Values estimated by a neural network for materials that may not exist

ML-r2SCAN with HSE06's shift predicts that amorphous yttrium zirconium germanium oxide (Zr/(Y+Zr+Ge) = 0.19, Ge/(Y+Zr+Ge) = 0.09) (remark: a learned potential made the glass; this method failed a lab check) has an estimated Tauc gap of 5.22 eV.

ML-r2SCAN with HSE06 band edges gives Al replacing P in orthorhombic MgCuP (space group Pnma, No. 62) (under the most favorable growth conditions for the defect) (remark: further charges may be stable) a formation energy with Fermi level in mid gap of 3.01 eV.

an ML model of the study of a defect (r2SCAN, against HSE06's band edges) predicts that O on P's site in Ga3AlP4 (space group P-43m) (remark: further charges may be stable) has a defect's formation energy in mid-gap, under the growth that favours it of 3.39 eV.

ML-r2SCAN+rVV10 with HSE06 band edges gives a film of perovskite YScO₃(001) on tetragonal ZnP₂(001), coincidence cell 2 a valence offset (film less substrate) of -2.11 eV.

ML-r2SCAN+rVV10 predicts that La6In2Ag8Te9Se4S3 (space group P-421m) has a formation energy of -1.13 eV/atom.

ML-r2SCAN+U gives orthorhombic FeCoO₃ (space group Pbca, No. 61) (remark: without LO-TO splitting) a highest zone-center phonon frequency of 703 cm-1.

an ML model of a dielectric-dependent hybrid with spin–orbit coupling predicts that AgNbO3/CaZr0.5Ti0.5O3 on SrHfO3(001) (remark: this method failed a lab check) has an electron barrier from the first layer into the second of 1.33 eV.

ML-r2SCAN gives a (1 0 3) slab of tetragonal ZrFe₂B₂ (space group I4/mmm, No. 139) a work function of 4.15 eV.

ML-r2SCAN+rVV10 with HSE06 band edges predicts that the rock salt-structured KBr(110)–Cu(111) interface has an electron barrier of 2.30 eV.

ML-r2SCAN predicts that monoclinic BaLi₂In₂CoBi₁₈ (space group Pm, No. 6) has an estimated band gap of 0.00 eV.

ML-G0W0 with spin-orbit coupling gives FrTaOBr4 (space group C2) an estimated band gap of 4.12 eV.

ML-r2SCAN+rVV10 gives amorphous Hf-Ti-Si-O (cation ratio Hf:Ti:Si = 74:20:6) (remark: a learned potential made the glass) a formation energy of -3.61 eV/atom.

ML-r2SCAN gives rhombohedral Ca₂NdIrO₆ (space group R3̄, No. 148) a plasma frequency of 0.93 eV.

ML-r2SCAN+rVV10 with HSE06 band edges predicts that the rhombohedral oxyfluoride-structured YOF(0001)–Ag(001) interface has an electron barrier of 2.90 eV.

ML-r2SCAN with HSE06 band edges gives Mn replacing Sn in tetragonal Ba₃Sn₂ (space group P4₃2₁2, No. 96) (under the most favorable growth conditions for the defect) (remark: further charges may be stable) a formation energy with Fermi level in mid gap of 1.19 eV.

ML-r2SCAN+rVV10 on a learned potential's paths gives vacancy-mediated P self-diffusion in hexagonal Mo₂NiP₃ (space group P6₃/mmc, No. 194) (path: the easiest) a migration barrier of 1.38 eV.

ML-r2SCAN and r2SCAN+rVV10 gives tetragonal KCuInTlTe₄ (space group I4̄, No. 82) a static dielectric constant of 16.0.

ML-r2SCAN predicts that amorphous HfSrON (32.7 at.% Hf, 10.3 at.% Sr, 19.4 at.% O and 37.6 at.% N) (remark: a learned potential made the glass) has a static dielectric constant of 20.7.

ML-r2SCAN+rVV10 predicts that LaSc2Se4 (space group I-42d) has an estimated band gap of 0.00 eV.

ML-r2SCAN gives orthorhombic Ca₅In₂Si₂N₈ (space group Pbcn, No. 60) (temperature: 300 K) an isotopically pure lattice thermal conductivity of 2.79 W/(m K).

ML-r2SCAN gives CaZr4S8 (space group R-3m) an estimated band gap of 0.00 eV.

ML-r2SCAN gives barium in copper at 750 K a free energy of segregation to grain boundaries of -2.28 eV.

ML-r2SCAN+U gives InCrAgF6 (space group P312) (at 300 K) an isotopically pure lattice thermal conductivity of 1.23 W/(m K).

ML-HSE06 gives Mg on Ga's site in Ga4SiO8 (space group C2/m) (remark: further charges may be stable) a transition level above valence band (0/-1) of 0.73 eV.

ML-r2SCAN predicts that orthorhombic calcium pyroniobate (space group Imma, No. 74) has an electronic permittivity of 4.77.

ML-r2SCAN+rVV10 gives cubic CsRb₃W₈N₄O₈F₅₆ (space group P23, No. 195) a formation energy of -2.45 eV/atom.

ML-r2SCAN gives the (001) surface of Ba3B2H2O5 (space group P21/c) a surface energy of 0.51 J/m2.

an ML model of the study of a defect (r2SCAN, against HSE06's band edges) predicts that an interstitial Cu atom in tetragonal Sr₂HfGeO₆ (space group I4/m, No. 87) (remark: further charges may be stable) has a defect's formation energy in mid-gap, under the growth that favours it of 4.51 eV.

ML-r2SCAN+rVV10 gives the Fe2P-structured Pd₂Si(0001)–Pb(111) interface (remark: this method failed a lab check) a work of separation of 1.73 J/m².

ML-HSE06 gives S replacing P in monoclinic Al₅BiP₄ (space group P2₁/c, No. 14) (remark: further charges may be stable) a transition level above valence band (+1/0) of 1.06 eV.

ML-r2SCAN with hybrid band edges predicts that Pr₀.₉Sc₀.₁O₁.₅ on a 4H-SiC substrate (remark: a learned potential made the glass; this method failed a lab check; 4f levels left out) has an electron barrier of -0.13 eV.

ML-r2SCAN+rVV10 predicts that a (101̄4) slab of hexagonal Cs₆Rb₇ (space group P6₃/mmc, No. 194) has a surface energy of 0.11 J/m2.